# Predictions of a model fitted to DFT for known or invented materials (not calculations)

formula; symmetry; system; method; result
(101) Cd₂SnS₄ surface; No. 62; from the bulk band edges; ML-r2SCAN+rVV10; ionization potential 6.49 eV
YLu₃O₆; No. 148; -; ML-r2SCAN meta-GGA; heat of formation -3.86 eV/atom
Cs3W2Br9; P6/m; -; ML-HSE06 hybrid DFT; ε∞ 3.48
KSn₂TeAs; No. 69; -; ML-r2SCAN+rVV10; heat of formation -0.40 eV/atom
Fe₃Ir₄P; No. 166; -; ML-r2SCAN meta-GGA; heat of formation -0.18 eV/atom
ZrIr₂ on a Si (111) substrate; -; -; ML-r2SCAN meta-GGA; areal energy density of the interface -0.14 J m-2
ScPdGe; No. 62; -; ML-r2SCAN, quasi-harmonic to first order; r2SCAN-calculated average linear thermal expansivity at room temperature 11.8 ×10⁻⁶ K⁻¹
InSn₂Cl₅; No. 140; -; ML-GW (G0W0 from HSE06); estimated bandgap energy 4.22 eV